Learned estimates of DFT results for known or invented materials (not calculations).

With ML-HSE, we obtain for Rb2SiTeSe2 (space group No. 36) an estimated E_g of 2.67 eV.

Calculations on the manganese scandium chloride MnScCl6 (space group No. 5) with ML-HSE yield an estimated E_g of 1.63 eV.

With ML-HSE, we obtain for NaPrCrMoO8 (space group I-4) (remark: 4f levels left out) an estimated E_g of 3.85 eV.

With ML-DD-r2SCANH with spin-orbit coupling, we obtain for Ga2GeTe (space group No. 2) an estimated E_g of 0.87 eV.

Calculations on Al2CuSiSnTe4As7 (space group No. 84) with ML-HSE yield an estimated E_g of 1.34 eV.

Calculations on ordered Mg0.5Cd0.5S (space group No. 129) with ML-HSE yield an estimated E_g of 2.13 eV.

With ML-GW (G₀W₀@r2SCAN), we obtain for Sr3MgNb2O9 (space group P-3m1) an estimated E_g of 4.81 eV.

With ML-HSE, we obtain for LaScPdO4 (space group P-3m1) an estimated E_g of 2.13 eV.

With ML-HSE, we obtain for the ruthenium gallium indium germanide Ru4Ga2In2Ge3 (space group No. 116) an estimated E_g of 0.74 eV.

Calculations on BaNb2O3(PO4)2 (space group R-3c) with ML-HSE yield an estimated E_g of 4.02 eV.

With ML-HSE, we obtain for the magnesium manganese calcium sulfide MgMnCaS4 (space group No. 74) an estimated E_g of 0.79 eV.

Calculations on SrCaAlTaO6 (space group No. 5) with ML-GW (G₀W₀@r2SCAN) yield an estimated E_g of 6.28 eV.

With ML-DD-r2SCANH with spin-orbit coupling, we obtain for BeLuCdPSe2 (space group Cmcm) an estimated E_g of 1.91 eV.

With ML-HSE, we obtain for C15H10ClBrOS2 (space group P-1) an estimated E_g of 3.02 eV.

With ML-HSE, we obtain for the magnesium titanium vanadium oxide Mg4Ti7VO16 (space group No. 166) an estimated E_g of 1.19 eV.

Calculations on Cs2CoAs6 (space group P1) with ML-HSE yield an estimated E_g of 1.11 eV.

Calculations on Y3AlS2 (space group Immm) with ML-HSE yield an estimated E_g of 0.00 eV.

With ML-HSE, we obtain for the copper cobalt platinum oxide Cu3Co4PtO12 (space group No. 204) an estimated E_g of 0.03 eV.

With ML-HSE, we obtain for CaTlSi2P3O13 (space group No. 1) an estimated E_g of 5.24 eV.

Calculations on Pb2InSbSe5 (space group No. 36) with ML-HSE yield an estimated E_g of 1.31 eV.

With ML-HSE, we obtain for Sr9B8O7N12 (space group No. 6) an estimated E_g of 2.50 eV.

With ML-HSE, we obtain for MgBi2Sb2C4O17 (space group No. 14) an estimated E_g of 4.54 eV.

With ML-HSE, we obtain for intermetallic Gd2Co17 (space group No. 123) an estimated E_g of 0.00 eV.

With ML-HSEsol, we obtain for ordered Cd0.8Zn0.2Te (space group No. 160) an estimated E_g of 1.55 eV.